ML-hybrid DFT (HSE06) predicts that LaMg3Fe6Ru2O20 in C222 has an estimated E$_{g}$ of 0.59 eV.

ML-r²SCAN+D3 gives As$_{19}$Ge$_{9}$S$_{72}$ glass (remark: a learned potential made the glass) an energy of formation (E$_{form}$) of -0.09 eV/atom.

ML-r²SCAN+rVV10 predicts that NiCr$_{2}$Se$_{6}$ in P$\bar{3}$1m has a bulk modulus B of 47.4 GPa.

ML-r²SCAN with HSE06 band edges gives Zr on Lu's site in Lu2Ti4O11 in C2/c (in the growth that favours it most) (remark: further charges may be stable) a formation energy for E$_{F}$ in the middle of the band gap of -1.34 eV.

an ML model of a learned potential gives GeTiO$_{x}$N$_{y}$ glass (Ge:Ti = 91:9, O:N = 90:10) a specific mass of 3.41 g cm⁻³.

ML-r²SCAN+rVV10 gives Na$_{2}$LiVO$_{4}$ in P$\bar{4}$2m an effective mass of a hole (m*$_{h}$) of 6.1 mₑ.

ML-r²SCAN+rVV10 with HSE06 band edges predicts that monolayer Bi2Te3 on Ru(0001) (remark: this method failed a lab check) has an n-type barrier height of -0.72 eV.

ML-r²SCAN with HSE06 band edges gives a TaIr$_{3}$ contact on SiGe (110) (remark: this method failed a lab check) an n-type barrier height of 0.72 eV.

ML-hybrid DFT (HSE06) predicts that $\mathrm{Sb_{i}}$ in AgSbS$_{2}$ in Pna2$_{1}$ (remark: further charges may be stable) has a (0/+1) level relative to the valence band maximum of 0.96 eV.

an ML model of a dielectric-dependent hybrid with spin–orbit coupling gives the β-(Al$_{0.125}$Ga$_{0.875}$)$_{2}$O$_{3}$/β-Al$_{0.75}$In$_{0.5}$Ga$_{0.75}$O$_{3}$ interface on a ($\bar{2}$01) β-Al$_{0.25}$Ga$_{1.75}$O$_{3}$ substrate (remark: this method failed a lab check) a valence-band offset (first layer minus the second layer) of -0.34 eV.

ML-hybrid DFT (HSE06) predicts that LiIrZnH$_{6}$ in F$\bar{4}$3m has an estimated E$_{g}$ of 4.24 eV.

ML-hybrid DFT (HSE06) predicts that ScGaTaO6 in P42nm has an estimated E$_{g}$ of 0.00 eV.

an ML model of a learned potential gives Ga$_{13}$Ge$_{51}$S$_{30}$Si$_{6}$ glass a specific mass of 4.05 g cm⁻³.

ML-r²SCAN+rVV10 predicts that HgSr$_{3}$Se$_{4}$ in P4/mmm (temperature: 300 K) has a monoisotopic lattice thermal conductivity of 1.97 W/(m·K).

ML-r²SCAN on a learned potential's paths predicts that O diffusion via vacancies in Ga$_{2}$Ti$_{2}$O$_{7}$ in Fd$\bar{3}$m (ion charge: -2, path: the easiest) has a barrier height for migration of 0.47 eV.

ML-RPBE gives HfTi$_{3}$(20$\bar{2}$1) surface in P6/mmm a RPBE adsorption energy of H of -1.02 eV.